Surrogate-model predictions

Compound & Space group & System & Functional & Remark & Result \\
\hline
CdTe & F-43m & S migration by the vacancy mechanism, zinc-blende, on Te's site, paired with a vacancy of Te, charge 0 & ML-predicted r²SCAN & - & migration barrier 1.59 eV \\
diamond-cubic Ge & Fd-3m & Ti on Ge's site next to a vacancy of Ge & surrogate HSE & shallow levels aren't counted & transition level above valence band (-1/-2) 0.3 eV \\
diamond cubic Si & Fd-3m & Se on Si's site next to interstitial Na & ML-HSE & - & binding energy (positive if they attract) (Se_Si(0) + Na_i(+1) + e⁻ → Se_Si–Na_i(0)) 0.57 eV \\
HfO2 & Pca21 & C on O's site next to interstitial Fe & ML-estimated HSE & - & binding energy (positive if they attract) (C_O(+4) + Fe_i(+2) → C_O–Fe_i(+6)) -0.23 eV \\
4H-SiC & - & Cl–I complex (Cl_C–I_Si) & ML-HSE & shallow levels aren't counted & transition level above valence band (0/-1) 2.98 eV \\
hexagonal La2O3 & P-3m1 & P on O's site next to interstitial O & estimated HSE & - & binding energy (positive if they attract) (P_O(+1) + O_i(-2) → P_O–O_i(-1)) 1.59 eV \\
MgO & - & vacancy-mediated As diffusion on the Mg sublattice, singly positive & ML-estimated HSE & - & migration barrier 2.94 eV \\
wurtzite ZnO & P63mc & interstitial Ni next to interstitial Zn & ML-estimated HSE & - & binding energy (positive if they attract) (Ni_i(+1) + Zn_i(+2) → Ni_i–Zn_i(+3)) -0.89 eV \\
tetragonal SnO & - & interstitial Mo (Mo_i) diffusion, net charge 0 & estimated r²SCAN & - & migration barrier 1.13 eV \\
alpha-quartz SiO2 & P3221 & C on O's site next to interstitial Li & ML-predicted HSE & - & binding energy (positive if they attract) (C_O(+2) + Li_i(+1) → C_O–Li_i(+3)) -1.64 eV \\
bixbyite Y2O3 & - & Al–S complex (Al_Y–S_O) & ML-HSE & shallow levels aren't counted & transition level above valence band (0/-1) 5.47 eV \\
BN & F-43m & Pt migration by the interstitial mechanism, zinc-blende, charge +2 & estimated r²SCAN & - & migration barrier 2.31 eV \\
β-Ga2O3 & - & vacancy-mediated Na diffusion on the Ga sublattice, net charge -5 & estimated HSE & - & migration barrier 1.92 eV \\
sinoite (Si2N2O) & - & F–Li complex (F_N–Li_i) & ML-HSE & - & binding energy (positive if they attract) (between neutral defects) 2.12 eV \\
alpha-Al2O3 & R-3c, #167 & Be–Ge complex (Be_Al–Ge_Al) & surrogate HSE & - & binding energy (positive if they attract) (Be_Al(-1) + Ge_Al(-1) → Be_Al–Ge_Al(-2)) -0.25 eV \\
bixbyite In2O3 & Ia-3, #206 & B–Cl complex (B_In–Cl_i) & ML-estimated HSE & - & binding energy (positive if they attract) (B_In(0) + Cl_i(+1) → B_In–Cl_i(+1)) 0.85 eV \\
wurtzite AlN & P63mc & Ta on Al's site next to interstitial Ni & ML-HSE & shallow levels aren't counted & transition level above valence band (+3/+2) 1.09 eV \\
InP & - & As–Co complex (As_In–Co_i) & ML-predicted HSE & - & binding energy (positive if they attract) (As_In(+1) + Co_i(+1) → As_In–Co_i(+2)) -0.02 eV \\
alpha-quartz GeO2 & - & Sc–W complex (Sc_Ge–W_Ge) & ML-estimated HSE & shallow levels aren't counted & transition level above valence band (+1/0) 3.6 eV \\
HfZrO4 & Pc, #7 & Mg–Re complex (Mg_Zr–Re_Hf), an ordered alloy & estimated HSE & - & binding energy (positive if they attract) (Mg_Zr(-2) + Re_Hf(-3) → Mg_Zr–Re_Hf(-5)) -0.67 eV \\
HfSiO4 & I41/amd & C on O's site next to Cu on Hf's site & ML-HSE & - & binding energy (positive if they attract) (C_O(0) + Cu_Hf(-2) → C_O–Cu_Hf(-2)) 2.14 eV \\
monoclinic ZrO2 & P21/c & interstitial Ni next to interstitial O & estimated HSE & shallow levels aren't counted & transition level above valence band (+3/+2) 0.81 eV \\
GaSb & - & vacancy-mediated Ta diffusion on the Ga sublattice, doubly negative & estimated HSE & - & migration barrier 1.98 eV \\
GaAs & - & Al–Cl complex (Al_Ga–Cl_i) & ML-HSE & - & binding energy (positive if they attract) (between neutral defects) 0.28 eV \\
zinc-blende BAs & - & interstitial I (I_i) diffusion, singly positive & ML-estimated HSE & - & migration barrier 2.05 eV \\
Ir & - & vacancy-mediated Zn diffusion on the Ir sublattice & ML-predicted r²SCAN & - & migration barrier 2.37 eV \\
ceria (CeO2) & - & N–Zr complex (N_O–Zr_Ce) & surrogate HSE & shallow levels aren't counted & transition level below conduction band (+6/+5) 3.18 eV \\
bulk 2H-MoS2 & - & interstitial Nb (Nb_i) diffusion, doubly positive & ML-HSE & - & migration barrier 1.58 eV \\
β-Si3N4 & - & Hf–Y complex (Hf_Si–Y_Si) & estimated HSE & - & binding energy (positive if they attract) (Hf_Si(0) + Y_Si(-1) → Hf_Si–Y_Si(-1)) 0.05 eV \\
cubic diamond (C) & - & Mg–F complex (Mg_C–F_i) & surrogate HSE & shallow levels aren't counted & transition level below conduction band (-1/-2) 1.39 eV \\
BeO & P63mc & P migration by the interstitial mechanism, wurtzite, charge +1 & ML-r²SCAN & - & migration barrier 1.61 eV \\
fluorite CaF2 & - & Ge–Y complex (Ge_Ca–Y_Ca) & ML-predicted HSE & shallow levels aren't counted & transition level below conduction band (+1/-1) 2.23 eV \\